ML-r2SCAN+rVV10 with HSE06 band edges predicts that the ZrSiO$_{4}$(100)/Cu$_{3}$Au(111) interface has an n-type Schottky barrier of 2.1 eV.

ML-r2SCAN+U gives K$_{3}$Ta$_{2}$MoO$_{9}$ (space group C2/m) (300 K) a lattice contribution to thermal conductivity in the isotopically pure limit of 8 W m-1 K-1.

ML-r2SCAN with HSE06's shift predicts that Si-Zn-Ti-O glass (cation ratio Si:Zn:Ti = 73:22:5) (remark: a learned potential made the glass; this method failed a lab check) has a predicted Tauc-plot optical bandgap of 4.8 eV.

ML-HSE06 hybrid DFT predicts that V$_{\mathrm{P}}$ in FrZn$_{4}$P$_{3}$ (space group P4/mmm) (remark: further charges may be stable) has a transition level ε(+1/0) measured from the VBM of 1.0 eV.

ML-DFT (PBEsol) predicts that the Ca$_{3}$Ga$_{2}$Ge$_{3}$ (001) surface (space group Cmcm) has a work function of 3.3 eV.

ML-HSE06 hybrid DFT gives Dy$_{\mathrm{K}}$ in tetragonal KBH$_{4}$ (remark: further charges may be stable; 4f levels left out) a transition level ε(0/−1) measured from the VBM of 7.5 eV.

ML-r2SCAN+rVV10 gives amorphous As48Te41Se11 (remark: a learned potential made the glass) a per-atom formation energy of 0.1 eV per atom.

ML-r2SCAN+rVV10 predicts that Sr$_{4}$NiO (space group P2/m) has a plasma energy of 2.3 eV.